Values estimated by a neural network for real and hypothetical materials (not first-principles results).

Calculations on W on Zr's site in SrZr4(PO4)6 (space group R-3) with ML-r2SCAN with HSE06 band edges (remark: further charges may be stable) yield a transition level above valence band (0/-1) of 5.03 eV. Calculations on the tellurium vacancy (Vac_Te) in monoclinic V2Al2BaTe4S3 (space group C2) with ML-DD-RSH-CAM (remark: further charges may be stable) yield a transition level above valence band (0/-1) of 1.43 eV. Calculations on lithium substituting for zinc (Li_Zn) in orthorhombic ZnCd2Te2Se (space group Cmc2_1) with ML-r2SCAN+rVV10 with HSE06 band edges (remark: further charges may be stable) yield a transition level above valence band (0/-1) of 0.05 eV. Calculations on Fe on As's site in VRuAs (space group F-43m) with ML-r2SCAN with HSE06 band edges (remark: further charges may be stable) yield a transition level above valence band (0/-1) of 0.37 eV. Calculations on germanium substituting for antimony (Ge_Sb) in orthorhombic Al2Sr5Sb6 (space group Pnma) with ML-DFT-HSE06 (remark: further charges may be stable) yield a transition level above valence band (0/-1) of 0.16 eV. With ML-r2SCAN with HSE06 band edges, we obtain for aluminum substituting for carbon (Al_C) in antifluorite beryllium carbide (remark: further charges may be stable) a transition level above valence band (0/-1) of 1.38 eV. Calculations on iridium substituting for arsenic (Ir_As) in monoclinic BaAs2 (space group Pc) with ML-DD-RSH-CAM (remark: further charges may be stable) yield a transition level above valence band (0/-1) of 0.64 eV. With ML-DD-RSH-CAM, we obtain for N on S's site in Ag2ZnGeS4 (space group I-4) (remark: further charges may be stable) a transition level above valence band (0/-1) of 1.01 eV. With ML-r2SCAN with HSE06 band edges, we obtain for aluminum substituting for zirconium (Al_Zr) in rhombohedral ordered PbZr0.5Ti0.5O3 (space group R3m) (remark: further charges may be stable) a transition level above valence band (0/-1) of 0.38 eV. Calculations on V on Bi's site in Bi2O2(SeO4) (space group Ccce) with ML-DFT-HSE06 (remark: further charges may be stable) yield a transition level above valence band (0/-1) of 2.61 eV. With ML-r2SCAN+rVV10 with HSE06 band edges, we obtain for aluminum substituting for germanium (Al_Ge) in tetragonal MgCu2GeTe4 (space group I-42m) (remark: further charges may be stable) a transition level above valence band (0/-1) of 0.03 eV. Calculations on iron substituting for calcium (Fe_Ca) in orthorhombic CaH2 (calcium hydride) (space group Pnma) with ML-DFT-HSE06 (remark: further charges may be stable) yield a transition level above valence band (0/-1) of 2.78 eV. With ML-r2SCAN+rVV10 with HSE06 band edges, we obtain for Sr on Ag's site in Ba8AgBi5 (space group I-4) (remark: further charges may be stable) a transition level above valence band (0/-1) of 1.03 eV. Calculations on nitrogen substituting for oxygen (N_O) in monoclinic ZnMoO4 (zinc molybdate) (space group P2/c) with ML-DFT-HSE06 (remark: further charges may be stable) yield a transition level above valence band (0/-1) of 1.69 eV. With ML-DFT-HSE06, we obtain for carbon substituting for sulfur (C_S) in tetragonal ThP2S6 (space group P4_2/m) (remark: further charges may be stable) a transition level above valence band (0/-1) of 1.91 eV. Calculations on nitrogen on the aluminum site (N_Al) in triclinic Al27As26N (space group P1) with ML-r2SCAN with HSE06 band edges (remark: further charges may be stable) yield a transition level above valence band (0/-1) of 1.27 eV. With ML-DFT-HSE06, we obtain for Eu on Sc's site in ScBO3 (space group R-3c) (remark: further charges may be stable) a transition level above valence band (0/-1) of 4.37 eV. With ML-DFT-HSE06, we obtain for Sc on Mg's site in Mg3ZnTe4 (space group P-43m) (remark: further charges may be stable) a transition level above valence band (0/-1) of 2.85 eV. With ML-r2SCAN with HSE06 band edges, we obtain for vanadium substituting for scandium in trigonal ScCuS2 (space group P3m1) (remark: further charges may be stable) a transition level above valence band (0/-1) of 0.95 eV. Calculations on the oxygen vacancy (V_O) in rhombohedral BiBO3 (bismuth orthoborate) (space group R-3c) with ML-r2SCAN with HSE06 band edges (remark: further charges may be stable) yield a transition level above valence band (0/-1) of 3.28 eV. Calculations on aluminum substituting for germanium (Al_Ge) in tetragonal MgAg2GeO4 (space group I-4) with ML-r2SCAN with HSE06 band edges (remark: further charges may be stable) yield a transition level above valence band (0/-1) of 1.19 eV. Calculations on Li on Sr's site in BaSrZn2O2Se2 (space group P3m1) with ML-r2SCAN with HSE06 band edges (remark: further charges may be stable) yield a transition level above valence band (0/-1) of 0.66 eV. With ML-DFT-HSE06, we obtain for nitrogen substituting for oxygen (N_O) in monoclinic ScTaO4 (scandium tantalate) (space group C2/c) (remark: further charges may be stable) a transition level above valence band (0/-1) of 1.88 eV. With ML-r2SCAN+rVV10 with HSE06 band edges, we obtain for carbon substituting for phosphorus (C_P) in orthorhombic Sr3P4 (space group Fdd2) (remark: further charges may be stable) a transition level above valence band (0/-1) of 1.23 eV. With ML-r2SCAN with HSE06 band edges, we obtain for aluminum substituting for germanium (Al_Ge) in hexagonal NaGeSb (space group P6_3mc) (remark: further charges may be stable) a transition level above valence band (0/-1) of 0.04 eV. Calculations on carbon substituting for arsenic (C_As) in orthorhombic CsAsSe2 (space group Pbca) with ML-r2SCAN+rVV10 with HSE06 band edges (remark: further charges may be stable) yield a transition level above valence band (0/-1) of 0.81 eV. Calculations on manganese substituting for magnesium (Mn_Mg) in tetragonal Mg3Sb2 (magnesium antimonide) (space group I4_1/acd) with ML-r2SCAN with HSE06 band edges (remark: further charges may be stable) yield a transition level above valence band (0/-1) of 1.36 eV. With ML-DFT-HSE06, we obtain for nitrogen substituting for selenium (N_Se) in monoclinic HfCu2Te2Se (space group C2/m) (remark: further charges may be stable) a transition level above valence band (0/-1) of 0.02 eV. With ML-DFT-HSE06, we obtain for Mg on Tb's site in TbBi2O4Br (space group P4/mmm) (remark: further charges may be stable; 4f levels left out) a transition level above valence band (0/-1) of 0.23 eV. With ML-r2SCAN with HSE06 band edges, we obtain for Si on N's site in Al7BN8 (space group Cm) (remark: further charges may be stable) a transition level above valence band (0/-1) of 3.15 eV. With ML-r2SCAN with HSE06 band edges, we obtain for K on Ba's site in BaZn2MoN4 (space group P-1) (remark: further charges may be stable) a transition level above valence band (0/-1) of 0.23 eV. With ML-DFT-HSE06, we obtain for the sulfur vacancy (V_S) in 2H-TaNaS2 (remark: further charges may be stable) a transition level above valence band (0/-1) of 1.15 eV.